Machine-learning estimates, not calculations

- fluorite-type PtIn2 (110) on top of TiSi2 (010) [Cmcm]: surrogate r²SCAN+rVV10 work of interfacial separation 2.48 J m⁻²
- delafossite CuCrO2 (11-20) on top of hexagonal MoSe2 (0001): surrogate r²SCAN+rVV10 work of interfacial separation 0.61 J m⁻²
- L10 MnPt (110) on top of TiO2 (110) [P4_2/mnm]: surrogate r²SCAN+rVV10 (remark: this method failed a lab check: work of separation) work of interfacial separation 1.44 J m⁻²
- cubic NbC (100) on top of cubic ZrRh3 (110): surrogate r²SCAN+rVV10 work of interfacial separation 3.41 J m⁻²
- Fm-3m TaN(100) on I-42d CdSiAs2(101): surrogate r²SCAN+rVV10 (remark: this method failed a lab check: work of separation) work of interfacial separation 0.62 J m⁻²
- tetragonal WSi2 (001) on top of pyrochlore Bi2Ir2O7 (100): surrogate r²SCAN+rVV10 work of interfacial separation 2.43 J m⁻²
- BiOCl (001) covered by Al (001): surrogate r²SCAN+rVV10 (remark: this method failed a lab check: a work of adhesion's change between two substrates) work of separation (WoS) 0.28 J m⁻²
- fcc Au (100) on top of monoclinic TiS3 (001): surrogate r²SCAN+rVV10 (remark: this method failed a lab check: work of separation) work of interfacial separation 0.71 J m⁻²
- tetragonal V3B2 (110) on top of TaN (10-10) [P-62m]: surrogate r²SCAN+rVV10 work of interfacial separation 5.1 J m⁻²
- Fd-3m C(111) on Fm-3m Li3Sb(111): surrogate r²SCAN+rVV10 work of interfacial separation 1.94 J m⁻²
- LiYF4 (101) covered by Pd (001): surrogate r²SCAN+rVV10 (remark: this method failed a lab check: a work of adhesion's change between two substrates) work of separation (WoS) 0.53 J m⁻²
- P4/mmm FePt(101) on P42/mnm MgF2(101): surrogate r²SCAN+rVV10 (remark: this method failed a lab check: work of separation) work of interfacial separation 1.12 J m⁻²
- Fm-3m Ag(110) on Ama2 Sr2SnS4(100): surrogate r²SCAN+rVV10 (remark: this method failed a lab check: work of separation) work of interfacial separation 0.74 J m⁻²
- YF3 (111) covered by V (110): surrogate r²SCAN+rVV10 (remark: this method failed a lab check: a work of adhesion's change between two substrates) work of separation (WoS) 1.14 J m⁻²
- tetragonal MoSi2 (101) on top of cubic SrMg (100): surrogate r²SCAN+rVV10 work of interfacial separation 2.54 J m⁻²
- Pnnm CuSe2(010) on P-3m1 Ag2F(01-11): surrogate r²SCAN+rVV10 work of interfacial separation 0.85 J m⁻²
- fcc Pb (100) on top of cubic SrTl (110): surrogate r²SCAN+rVV10 work of interfacial separation 1.08 J m⁻²
- Pnma HfSi(210) on Pm-3n Nb3Ge(100): surrogate r²SCAN+rVV10 work of interfacial separation 3.88 J m⁻²
- Pm-3m HoTl(111) on Pmmn CuTe(001): surrogate r²SCAN+rVV10 work of interfacial separation 1.43 J m⁻²
- Fm-3m Au(110) on R-3m HgIn(10-14): surrogate r²SCAN+rVV10 work of interfacial separation 2 J m⁻²
- cubic MgAu (100) on top of tetragonal NbAs (001): surrogate r²SCAN+rVV10 work of interfacial separation 3.15 J m⁻²
- cubic CoSi2 (110) on top of tetragonal Nb5Ge3 (110): surrogate r²SCAN+rVV10 work of interfacial separation 4.32 J m⁻²
- hexagonal Nb4AlC3 (0001) on top of hexagonal GaN (10-10): surrogate r²SCAN+rVV10 (remark: this method failed a lab check: work of separation) work of interfacial separation 3.58 J m⁻²
- tetragonal NbAs (101) on top of α-Ti3AlC2 (0001): surrogate r²SCAN+rVV10 work of interfacial separation 3.67 J m⁻²
- P63/mmc TaS2(0001) on P213 PdGa(111): surrogate r²SCAN+rVV10 work of interfacial separation 1.35 J m⁻²
- ZnAl2O4 (001) covered by NiAl (110): surrogate r²SCAN+rVV10 (remark: this method failed a lab check: a work of adhesion's change between two substrates) work of separation (WoS) 1.15 J m⁻²
- tetragonal Ta2Ni (110) on top of L12 Ni3Si (111): surrogate r²SCAN+rVV10 work of interfacial separation 5.39 J m⁻²
- SrSnO3 (001) covered by Pb (001): surrogate r²SCAN+rVV10 (remark: this method failed a lab check: a work of adhesion's change between two substrates) work of separation (WoS) 0.81 J m⁻²
- Ce(111) on CoSi(110) (FeSi structure): surrogate r²SCAN+rVV10 (remark: this method has passed no lab check, and failed one on pairs that react) work of separation (WoS) 3.2 J m⁻²
- orthorhombic V6Si5 (011) on top of β′-TaRu (101): surrogate r²SCAN+rVV10 work of interfacial separation 4.03 J m⁻²
- 1T'-MoTe2 (001) on top of cubic GaN (110): surrogate r²SCAN+rVV10 (remark: this method failed a lab check: work of separation) work of interfacial separation 0.45 J m⁻²
- P63/mmc Mg(10-11) on Fddd TiSi2(111): surrogate r²SCAN+rVV10 work of interfacial separation 1.6 J m⁻²